Values estimated by a neural network for real and hypothetical materials:

ML-r²SCAN predicts that NaMn4Al5CoIr3Pt2 (space group Imm2) has a total density of states (TDOS) at E_F of 0.281 per eV per atom.
ML-r²SCAN gives Mg4Te7P6 (space group Im-3m) a total density of states (TDOS) at E_F of 0.245 per eV per atom.
ML-r²SCAN gives Pd5Ru4 (space group I4/mmm) a total density of states (TDOS) at E_F of 1.09 per eV per atom.
ML-r²SCAN predicts that HfGe4Zn2 (space group P1) has a total density of states (TDOS) at E_F of 0.176 per eV per atom.
ML-r²SCAN predicts that Ta4GaC2Ge (space group P-6m2) has a total density of states (TDOS) at E_F of 0.327 per eV per atom.
ML-PBEsol predicts that Zr7B10N2 (space group P-6m2) has a total density of states (TDOS) at E_F of 0.162 per eV per atom.
ML-r²SCAN gives Sr2ThCu4Ga3 (space group P-4m2) a total density of states (TDOS) at E_F of 0.538 per eV per atom.
ML-r²SCAN gives LaYGaPt (space group Amm2) a total density of states (TDOS) at E_F of 0.70 per eV per atom.
ML-r²SCAN predicts that Sr6Cr4Sn3Ge7C2 (space group P6_3/mmc) has a total density of states (TDOS) at E_F of 0.290 per eV per atom.
ML-PBEsol predicts that Sr3RuC4 (space group Immm) has a total density of states (TDOS) at E_F of 0.325 per eV per atom.
ML-r²SCAN gives ErRu2Ge2 (space group I4/mmm) a total density of states (TDOS) at E_F of 0.440 per eV per atom.
ML-r²SCAN gives Hf6TaIn5 (space group Cmmm) a total density of states (TDOS) at E_F of 0.64 per eV per atom.